| Compound | Space group | System | Theory | Remark | Result |
|---|---|---|---|---|---|
| V3Ge5N | C2, monoclinic | (2 0 -1) slab | an ML model of the study of adsorption in HSE06 (starting from r2SCAN's structures) | - | E_ads(O) from HSE06 -0.22 eV |
| LaFe3Ge3Pd8Ru | Cmce, orthorhombic | (1 1 0) slab | ML-DFT (r2SCAN) | - | surface energy per unit area 1.47 J m⁻² |
| a-ZrO2/MoC interface | - | - | ML-DFT (r2SCAN) | a learned potential made the glass | unrelaxed Wad 2.12 J m⁻² |
| V3RhN | Cmcm, orthorhombic | N vacancy (Vac_N) diffusion, path: the easiest | ML-r2SCAN on a learned potential's paths | - | migration energy barrier 2.67 eV |
| glassy Ge-Se-Nb (12 at.% Se and 12 at.% Nb, balance Ge) | - | - | ML-r2SCAN+rVV10 | a learned potential made the glass | mass density ρm 5.45 g/cc |
| ScGa4FeTc3Rh7 | P4/mmm, tetragonal | - | ML-DFT (r2SCAN) | - | ΔEf -0.54 eV atom⁻¹ |
| AgLiB2S4 | I-4 | - | ML-hybrid DFT (HSE06) | - | estimated E_gap 3.39 eV |
| glassy AlLaZrON (30.9 at.% Al, 9.2 at.% La, 3.5 at.% Zr, 35 at.% O and 21.4 at.% N) | - | - | ML-r2SCAN+rVV10 | a learned potential made the glass | mass density ρm 4.24 g/cc |
| Co4GaNb3 | R3, rhombohedral | - | ML-r2SCAN+rVV10 | - | ΔEf -0.16 eV atom⁻¹ |
| amorphous Te65Ni19N7Nb9 | - | - | ML-DFT (r2SCAN) | a learned potential made the glass | mass density ρm 5.81 g/cc |
| glassy As-Se-Sb (27 at.% Se and 6 at.% Sb, balance As) | - | - | ML-r2SCAN+D3 | a learned potential made the glass | ΔEf 0.05 eV atom⁻¹ |
| Zr4ZnSi | P4/mcc | - | ML-DFT (r2SCAN) | - | estimated E_gap 0.00 eV |
| AgSc5Nb4O18 | Cm, monoclinic | - | ML-DFT (r2SCAN) | - | ε∞ (r2SCAN) 4.92 |
| Sc3MnSr2 | P-3m1, trigonal | - | ML-DFT (r2SCAN) | - | electrical resistivity at 300 K 98 μΩ·cm |
| interface between Cu3Au(111) and MoC(10−11) | - | - | ML-r2SCAN+rVV10 | this method failed a lab check | reversible work per unit area to separate the interface into two free surfaces 3.05 J m⁻² |
| monolayer TiS3 in contact with RuAl(110) | - | - | ML-r2SCAN+rVV10 | - | work per unit area to rigidly separate the interface 3.17 J m⁻² |
| Li2Si7As6 | I222, orthorhombic | - | ML-DFT (r2SCAN) | - | average linear thermal expansion coefficient at 300 K 10.1 ppm/K |
| Ca2Mg6B | Fm-3m, cubic | - | ML-DFT (r2SCAN) | - | electrical resistivity at 300 K 13.6 μΩ·cm |
| Pt2Ga3/AlSb(001) Schottky contact | - | - | ML-DFT (r2SCAN) | - | interface energy 0.33 J m⁻² |
| junction between β-(AlxGa1−x)2O3 (x = 0.125) and β-In2O3 on a (010) β-Al0.25Ga1.75O3 substrate | - | - | an ML model of a dielectric-dependent hybrid with spin–orbit coupling | this method failed a lab check | hole barrier from β-Al0.25Ga1.75O3 into β-In2O3 -0.17 eV |
| LiAgHfF6 | C2/m, monoclinic | - | ML-DFT (r2SCAN) | - | shear modulus 13.4 GPa |
| Ni2Si/diamond(110) Schottky contact | - | - | ML-r2SCAN with HSE06 band edges | this method failed a lab check | electron injection barrier 4.38 eV |
| Ba2Bi2Si4O13 | C2/c | Au on Si's site, in the growth that favours it most | ML-r2SCAN with HSE06 band edges | further charges may be stable | E_form (EF at midgap) 2.32 eV |
| amorphous In78Ge22 oxide | - | - | ML-DFT (r2SCAN) | a learned potential made the glass | low-frequency dielectric constant 14.6 |
| Na2MgAl2Si2As6 | Cmc21 | Te on As's site | ML-DD-RSH-CAM | further charges may be stable | charge-state transition level (+/0) referenced to the VBM 1.69 eV |
| orthorhombic Ba2PdF6(100) with a tetragonal ZnF2(110) overlayer | - | - | ML-r2SCAN+rVV10 | this method failed a lab check | work per unit area to separate the interface into two free surfaces 1.14 J m⁻² |
| glassy lanthanum silicon yttrium oxide (Si/(La+Si+Y) = 0.29, Y/(La+Si+Y) = 0.06) | - | - | ML-hybrid DFT (HSE06) | a learned potential made the glass | estimated Eg (with band tails) 5.33 eV |
| Mo2Se3O | P3m1, trigonal | Se vacancy | ML-r2SCAN+rVV10 with HSE06 band edges | further charges may be stable | charge-state transition level (0/-) referenced to the VBM 0.93 eV |
| ordered SnAs0.5P1.5 | P1, triclinic | (0 1 0) slab | ML-DFT (r2SCAN) | - | surface energy per unit area 0.47 J m⁻² |
| Si3C2S2 | P42/nmc, tetragonal | S hopping between interstitial positions, path: the easiest | ML-r2SCAN on a learned potential's paths | - | migration energy barrier 0.68 eV |
| rhombohedral LaAlO3(11-20) with a tetragonal Cu2CdSiTe4(110) overlayer | - | - | ML-r2SCAN+rVV10 | this method failed a lab check | work per unit area to separate the interface into two free surfaces 0.67 J m⁻² |
| CaTm5CrS8 | P42/mmc | (001) surface | ML-DFT (r2SCAN) | - | surface energy per unit area 0.56 J m⁻² |